{"formula": "TaTi/amorphous Al₂O₃ interface, interfacial oxygen 4.5 nm⁻²", "xc": "ML-r2SCAN", "remark": "a learned potential made the glass", "unrelaxed work of separation [J/m²]": 2.70}
{"formula": "Tc₃Ru/amorphous SiO₂ interface", "xc": "ML-r2SCAN", "remark": "a learned potential made the glass", "unrelaxed work of separation [J/m²]": 1.25}
{"formula": "MgAu/amorphous ZrO₂ interface, interfacial oxygen 7 nm⁻²", "xc": "ML-r2SCAN", "remark": "a learned potential made the glass", "unrelaxed work of separation [J/m²]": 4.00}
{"formula": "Re₃Lu/amorphous ZrO₂ interface", "xc": "ML-r2SCAN", "remark": "a learned potential made the glass", "unrelaxed work of separation [J/m²]": 3.73}
{"formula": "largely disordered TiLa/amorphous Al₂O₃ interface", "xc": "ML-r2SCAN", "remark": "a learned potential made the glass", "unrelaxed work of separation [J/m²]": 3.85}
{"formula": "crystalline MoTiC₂/amorphous ZrO₂ interface", "xc": "ML-r2SCAN", "remark": "a learned potential made the glass", "unrelaxed work of separation [J/m²]": 1.48}
{"formula": "CoRh/amorphous HfSiO₄ interface", "xc": "ML-r2SCAN", "remark": "a learned potential made the glass", "unrelaxed work of separation [J/m²]": 1.03}
{"formula": "LuSn/amorphous Al₂O₃ interface", "xc": "ML-r2SCAN", "remark": "a learned potential made the glass", "unrelaxed work of separation [J/m²]": 2.14}
{"formula": "crystalline HfWC₂/amorphous Al₂O₃ interface, interfacial oxygen 2 nm⁻²", "xc": "ML-r2SCAN", "remark": "a learned potential made the glass", "unrelaxed work of separation [J/m²]": 2.94}
{"formula": "Sn₃Zn/amorphous SiO₂ interface", "xc": "ML-r2SCAN", "remark": "a learned potential made the glass", "unrelaxed work of separation [J/m²]": 0.07}
{"formula": "crystalline VW/amorphous Al₂O₃ interface, interfacial oxygen 7 nm⁻²", "xc": "ML-r2SCAN", "remark": "a learned potential made the glass", "unrelaxed work of separation [J/m²]": 1.87}
{"formula": "BaSi₃/amorphous HfO₂ interface", "xc": "ML-r2SCAN", "remark": "a learned potential made the glass", "unrelaxed work of separation [J/m²]": 1.60}
{"formula": "Y on amorphous ZrO2 with 4.5 O/nm² between them", "xc": "ML-r2SCAN", "remark": "a learned potential made the glass", "unrelaxed work of separation [J/m²]": 4.91}
{"formula": "W₃V/amorphous SiO₂ interface", "xc": "ML-r2SCAN", "remark": "a learned potential made the glass", "unrelaxed work of separation [J/m²]": 2.04}
{"formula": "Ru3Ca on amorphous HfO2", "xc": "ML-r2SCAN", "remark": "a learned potential made the glass", "unrelaxed work of separation [J/m²]": 2.58}
{"formula": "Pt3W on amorphous HfSiO4", "xc": "ML-r2SCAN", "remark": "a learned potential made the glass", "unrelaxed work of separation [J/m²]": 0.89}
{"formula": "MgSc/amorphous Al₂O₃ interface, interfacial oxygen 7 nm⁻²", "xc": "ML-r2SCAN", "remark": "a learned potential made the glass", "unrelaxed work of separation [J/m²]": 2.62}
{"formula": "Al3Au on amorphous ZrO2", "xc": "ML-r2SCAN", "remark": "a learned potential made the glass", "unrelaxed work of separation [J/m²]": 2.16}
{"formula": "crystalline HfTa/amorphous ZrO₂ interface", "xc": "ML-r2SCAN", "remark": "a learned potential made the glass", "unrelaxed work of separation [J/m²]": 4.24}
{"formula": "largely disordered Ti3Sc on amorphous HfO2 with 2 O/nm² between them", "xc": "ML-r2SCAN", "remark": "a learned potential made the glass", "unrelaxed work of separation [J/m²]": 4.47}
{"formula": "IrHf/amorphous HfO₂ interface", "xc": "ML-r2SCAN", "remark": "a learned potential made the glass", "unrelaxed work of separation [J/m²]": 3.70}
{"formula": "ScPb/amorphous Al₂O₃ interface", "xc": "ML-r2SCAN", "remark": "a learned potential made the glass", "unrelaxed work of separation [J/m²]": 1.70}
{"formula": "crystalline Zr₃Tl/amorphous HfO₂ interface", "xc": "ML-r2SCAN", "remark": "a learned potential made the glass", "unrelaxed work of separation [J/m²]": 3.42}
{"formula": "BaMg/amorphous HfO₂ interface", "xc": "ML-r2SCAN", "remark": "a learned potential made the glass", "unrelaxed work of separation [J/m²]": 2.26}